Surrogate-model predictions

crystal; symmetry; system; theory; result
HfO₂; P2₁/c; Co diffusing interstitially, monoclinic, q = +3; ML-estimated r2SCAN meta-GGA; migration barrier 3.46 eV
3C-SiC; -; nearest-neighbor B_Si–Ag_Si pair; ML-estimated HSE06 hybrid DFT; binding energy (positive if they attract) (between neutral defects) 1.01 eV